| compound | space group | theory | remark | result |
|---|---|---|---|---|
| ThTe(100) on top of SiC2N4(100) | - | ML-r²SCAN+rVV10 | this method failed a lab check | work of separation 2.86 J/m² |
| Pt5CdAs | P4/mmm | ML-DFT-r2SCAN | - | formation energy -0.30 eV per atom |